- amorphous Nb86Mg14 oxide: ML-r²SCAN (remark: a learned potential made the glass) ε(0) 22.0
- amorphous P86Sr14 oxynitride with 57% N: ML-r²SCAN (remark: a learned potential made the glass) ε(0) 7.9
- melt-quenched amorphous In–Te–Se (16 at.% In, 5 at.% Te and 79 at.% Se): ML-r²SCAN (remark: a learned potential made the glass) ε(0) 15.4
- melt-quenched amorphous Sc0.44Ca0.28B0.28Ox: ML-r²SCAN (remark: a learned potential made the glass) ε(0) 13.1
- melt-quenched amorphous Hf0.37In0.34Sn0.29Ox: ML-r²SCAN (remark: a learned potential made the glass) ε(0) 16.7
- melt-quenched amorphous Hf0.6Si0.34Pb0.06Ox: ML-r²SCAN (remark: a learned potential made the glass) ε(0) 12.4
- melt-quenched amorphous Ta0.7Mg0.16Ti0.14Ox: ML-r²SCAN (remark: a learned potential made the glass) ε(0) 18.9
- melt-quenched amorphous Ta0.54Hf0.36La0.1Ox: ML-r²SCAN (remark: a learned potential made the glass) ε(0) 19.0
- melt-quenched amorphous Zr-Ba-O-N (cation ratio Zr:Ba = 85:15, N/(N+O) = 0.35): ML-r²SCAN (remark: a learned potential made the glass) ε(0) 24.6
- amorphous In34Sr31Sn21W14 oxide: ML-r²SCAN (remark: a learned potential made the glass) ε(0) 14.6
- melt-quenched amorphous In–Ge–Se (19 at.% In, 44 at.% Ge and 37 at.% Se): ML-r²SCAN (remark: a learned potential made the glass) ε(0) 25.9
- amorphous Si63Mg37 oxynitride with 5% N: ML-r²SCAN (remark: a learned potential made the glass) ε(0) 6.35
- melt-quenched amorphous Si0.484N0.516:H (36 at.% H, mass density 2.581 g cm⁻³): ML-r²SCAN (remark: a learned potential made the glass) ε(0) 7.36
- amorphous Mo90La10 oxide: ML-r²SCAN (remark: a learned potential made the glass) ε(0) 13.4
- melt-quenched amorphous In–Zr–Se (37 at.% In, 32 at.% Zr and 31 at.% Se): ML-r²SCAN (remark: a learned potential made the glass) ε(0) 23.6
- amorphous Ag38Hf32Ir30 oxide: ML-r²SCAN (remark: a learned potential made the glass) ε(0) 17.9
- amorphous Zn49Si4Se47: ML-r²SCAN (remark: a learned potential made the glass) ε(0) 12.3
- melt-quenched amorphous Sn–Ge–Sb–Te (13 at.% Sn, 30 at.% Ge, 19 at.% Sb and 38 at.% Te): ML-r²SCAN (remark: a learned potential made the glass) ε(0) 39.5
- melt-quenched amorphous Sr-Si-Ti-O-N (cation ratio Sr:Si:Ti = 59:36:5, N/(N+O) = 0.58): ML-r²SCAN (remark: a learned potential made the glass) ε(0) 13.5
- melt-quenched amorphous Sb–Te–Se (33 at.% Sb, 49 at.% Te and 18 at.% Se): ML-r²SCAN (remark: a learned potential made the glass) ε(0) 41.6
- melt-quenched amorphous Hf0.39La0.27Si0.26Mg0.08Ox: ML-r²SCAN (remark: a learned potential made the glass) ε(0) 15.5
- melt-quenched amorphous Hf0.54Al0.38In0.08Ox: ML-r²SCAN (remark: a learned potential made the glass) ε(0) 15.1
- amorphous Si47W38Zr15 oxide: ML-r²SCAN (remark: a learned potential made the glass) ε(0) 7.14
- amorphous B24In12Se47Te17: ML-r²SCAN (remark: a learned potential made the glass) ε(0) 12.3